Estimated by a model fitted to DFT

ML-r2SCAN+rVV10 predicts that a F-43m ZnSe(110)/P6<sub>3</sub>/mmc K<sub>3</sub>Bi(10-10) junction has a work of interfacial separation of 0.55 J/m².
ML-r2SCAN+rVV10 gives a P-3m1 Sc<sub>2</sub>C(0001)/P6<sub>3</sub>mc ZnO(0001)A junction (remark: this method failed a lab check: work of separation) a work of interfacial separation of 5.5 J/m².
ML-r2SCAN+rVV10 predicts that a Fm-3m Fe<sub>3</sub>Si(110)/Pm-3m NiAl(110) junction has a work of interfacial separation of 4.03 J/m².
ML-r2SCAN+rVV10 gives an I-42d ZnSnP<sub>2</sub>(110)/I4/mcm AgAuF<sub>4</sub>(110) junction a work of interfacial separation of 0.97 J/m².
ML-r2SCAN+rVV10 predicts that a P4<sub>2</sub>/mnm CoGa<sub>3</sub>(111)/P6<sub>2</sub>22 NbGe<sub>2</sub>(0001) junction has a work of interfacial separation of 2.43 J/m².
ML-r2SCAN+rVV10 gives a R-3m PtTe(0001)/Pm-3m TbHg(111) junction a work of interfacial separation of 2.12 J/m².
ML-r2SCAN+rVV10 gives a R-3m Sb<sub>2</sub>Te<sub>3</sub>(0001)/Fm-3m Cs<sub>2</sub>SnCl<sub>6</sub>(111) junction a work of interfacial separation of 0.23 J/m².
ML-r2SCAN+rVV10 gives a P6<sub>3</sub>/mmc Re(0001)/P6<sub>3</sub>/mmc Sr(0001) junction a work of interfacial separation of 2.27 J/m².
ML-r2SCAN+rVV10 gives a Fd-3m NdMg<sub>2</sub>(110)/Fm-3m Pt(100) junction a work of interfacial separation of 4.54 J/m².
ML-r2SCAN+rVV10 predicts that P63/mmc NiSb(10-11) on P-6m2 NbN(10-11) has a work of interfacial separation of 3.23 J/m².
ML-r2SCAN+rVV10 predicts that a Pm-3m FeRh(110)/Pm-3m Ni<sub>3</sub>Ge(110) junction has a work of interfacial separation of 4.55 J/m².
ML-r2SCAN+rVV10 predicts that a P-3m1 Ag<sub>2</sub>F(01-11)/R-3m Pt<sub>3</sub>Te<sub>4</sub>(0001) junction has a work of interfacial separation of 0.8 J/m².
ML-r2SCAN+rVV10 gives I4/mcm Mo2B(101) on I4/mmm BaO2(001) (remark: this method failed a lab check: work of separation) a work of interfacial separation of 4.29 J/m².
ML-r2SCAN+rVV10 gives a Cmc2<sub>1</sub> Bi<sub>2</sub>GeO<sub>5</sub>(100)/P-4m2 Si<sub>3</sub>Ge(112) [diamond structure (110)] junction a work of interfacial separation of 2.25 J/m².
ML-r2SCAN+rVV10 gives P63/mcm Sc5Ge3(10-10) on I-42d CuGaS2(101) (remark: this method failed a lab check: work of separation) a work of interfacial separation of 2.18 J/m².
ML-r2SCAN+rVV10 gives a Pnma BaCl<sub>2</sub>(100)/I-42d SiO<sub>2</sub>(001) junction a work of interfacial separation of 1.53 J/m².
ML-r2SCAN+rVV10 gives an I4<sub>1</sub>md NbP(101)/Fm-3m ZrC(100) junction a work of interfacial separation of 2.19 J/m².
ML-r2SCAN+rVV10 predicts that I4/mcm Ta2B(211) on I4/mmm Bi2O2Se(101) (remark: this method failed a lab check: work of separation) has a work of interfacial separation of 2.36 J/m².
ML-r2SCAN+rVV10 gives a Fd-3m HfW<sub>2</sub>(100)/R-3 SbI<sub>3</sub>(0001) junction (remark: this method failed a lab check: work of separation) a work of interfacial separation of 1.79 J/m².
ML-r2SCAN+rVV10 gives a P-3m1 Ge<sub>2</sub>As<sub>2</sub>Te<sub>5</sub>(0001)/R-3m RbSmS<sub>2</sub>(0001) junction a work of interfacial separation of 0.29 J/m².
ML-r2SCAN+rVV10 predicts that a P6/mmm ZrB<sub>2</sub>(10-11)/F-43m GaAs(110) junction (remark: this method failed a lab check: work of separation) has a work of interfacial separation of 1.69 J/m².
ML-r2SCAN+rVV10 gives a Pm-3m KZnF<sub>3</sub>(100)/Fm-3m PbF<sub>2</sub>(110) junction a work of interfacial separation of 0.84 J/m².
ML-r2SCAN+rVV10 predicts that a Fm-3m BaO(100)/R-3m NaTmS<sub>2</sub>(10-14) junction has a work of interfacial separation of 1.11 J/m².
ML-r2SCAN+rVV10 gives a R3m NiS(11-20)/P6/mmm NbAu<sub>2</sub>(10-10) junction a work of interfacial separation of 3.47 J/m².
ML-r2SCAN+rVV10 gives a Pm-3m YAg(110)/I-4 Ni<sub>3</sub>P(110) junction a work of interfacial separation of 2.88 J/m².
ML-r2SCAN+rVV10 gives P63/mmc Ru(10-10) on Cmcm ScGe(010) a work of interfacial separation of 3.67 J/m².
ML-r2SCAN+rVV10 gives an Im-3m Mo(110)/P6<sub>3</sub>/mcm Hf<sub>5</sub>Si<sub>3</sub>(0001) junction a work of interfacial separation of 4.5 J/m².
ML-r2SCAN+rVV10 gives a R-3m B<sub>13</sub>C<sub>2</sub>(0001)/Pmmn Cu<sub>3</sub>Al(001) junction a work of interfacial separation of 3.19 J/m².
ML-r2SCAN+rVV10 gives an I4<sub>1</sub>/amd Sn(100)/Fd-3m Ge(100) junction (remark: this method failed a lab check: work of separation) a work of interfacial separation of 1.24 J/m².
ML-r2SCAN+rVV10 predicts that Pm-3m RuAl(110) on Im-3m Fe(110) has a work of interfacial separation of 4.36 J/m².
ML-r2SCAN+rVV10 predicts that C2/m Nb2Se(100) on Pm-3m TiRe(110) has a work of interfacial separation of 3.37 J/m².
ML-r2SCAN+rVV10 predicts that a P6<sub>3</sub>/m Nb<sub>3</sub>Se<sub>4</sub>(11-20)/P6/mmm SrPd<sub>5</sub>(10-10) junction has a work of interfacial separation of 1.81 J/m².